# Estimates from a network trained on simulations for possibly hypothetical materials (not first-principles results)

At the ML-r2SCAN+rVV10 level, a-MoLu (atomic ratio Mo:Lu = 89:11, 3.102 g/cm3) (remark: a learned potential made the glass) shows a Young's modulus of 242 GPa. At the ML-r2SCAN+rVV10 level, non-crystalline Ti27.3Hf6O66.7 (remark: a learned potential made the glass) shows a Young's modulus of 129 GPa. At the ML-r2SCAN+rVV10 level, non-crystalline Ga21Ti15.8O63.2 (remark: a learned potential made the glass) shows a Young's modulus of 113 GPa. At the ML-r²SCAN level, non-crystalline Ga4N (remark: a learned potential made the glass; the modulus is about 15% above a fully relaxed glass's) shows a Young's modulus of 86 GPa. According to ML-r2SCAN+rVV10, non-crystalline Si17.2Ti7.9Al6.8Zn3.9O64.2 (remark: a learned potential made the glass) has a Young's modulus of 79 GPa. At the ML-r2SCAN+rVV10 level, non-crystalline Si19.1B17La5.4O32.2N26.3 (remark: a learned potential made the glass) shows a Young's modulus of 96 GPa. At the ML-r2SCAN+rVV10 level, non-crystalline Hf16.2Y11.8Al8.8O63.2 (remark: a learned potential made the glass) shows a Young's modulus of 136 GPa. At the ML-r2SCAN+rVV10 level, non-crystalline SiN0.176 (2.432 g/cm3) (remark: a learned potential made the glass) shows a Young's modulus of 131 GPa. According to ML-r2SCAN+rVV10, non-crystalline Hf15.7Ti10.1Al9.1O65.2 (remark: a learned potential made the glass) has a Young's modulus of 144 GPa. According to ML-r2SCAN+rVV10, non-crystalline AgAsSe (atomic ratio Ag:As:Se = 16:32:52) (remark: a learned potential made the glass) has a Young's modulus of 24.3 GPa. According to ML-r2SCAN+rVV10, non-crystalline Nb13.4Ta11.9Hf3.8O70.9 (remark: a learned potential made the glass) has a Young's modulus of 81 GPa. At the ML-r2SCAN+rVV10 level, amorphous As13Sb87 (remark: a learned potential made the glass) shows a Young's modulus of 30.5 GPa. According to ML-r2SCAN+rVV10, non-crystalline Ba11.9Ge9.4Ta7.9Ti6.8O64 (remark: a learned potential made the glass) has a Young's modulus of 63 GPa. At the ML-r2SCAN+rVV10 level, amorphous Si72N28 at 2.833 g/cm³ (remark: a learned potential made the glass) shows a Young's modulus of 175 GPa. According to ML-r2SCAN+rVV10, non-crystalline HfGeTe (atomic ratio Hf:Ge:Te = 37:27:36) (remark: a learned potential made the glass) has a Young's modulus of 53 GPa. According to ML-r²SCAN, a-FeZrB (atomic ratio Fe:Zr:B = 73:5:22) (remark: a learned potential made the glass; the modulus is about 15% above a fully relaxed glass's) has a Young's modulus of 170 GPa. At the ML-r2SCAN+rVV10 level, amorphous Ta47Hf27Al26 oxide (remark: a learned potential made the glass) shows a Young's modulus of 115 GPa. At the ML-r2SCAN+rVV10 level, amorphous Ti64Nb36 oxide (remark: a learned potential made the glass) shows a Young's modulus of 101 GPa. According to ML-r2SCAN+rVV10, non-crystalline Ti13.9Ta8.1Al7.1Y4.8O66 (remark: a learned potential made the glass) has a Young's modulus of 118 GPa. At the ML-r2SCAN+rVV10 level, non-crystalline Ti14.9Al8Hf6.6Si5.2O65.3 (remark: a learned potential made the glass) shows a Young's modulus of 122 GPa. According to ML-r2SCAN+rVV10, non-crystalline Si23.4Ba7.9Ge4.7O64 (remark: a learned potential made the glass) has a Young's modulus of 55 GPa. According to ML-r2SCAN+rVV10, amorphous Zn64W23Ge13 oxide (remark: a learned potential made the glass) has a Young's modulus of 66 GPa. According to ML-r2SCAN+rVV10, non-crystalline Pb27.8Bi17.8O54.4 (remark: a learned potential made the glass) has a Young's modulus of 30.1 GPa. According to ML-r2SCAN+rVV10, non-crystalline Si26.4La4.5Al3.8O65.3 (remark: a learned potential made the glass) has a Young's modulus of 68 GPa.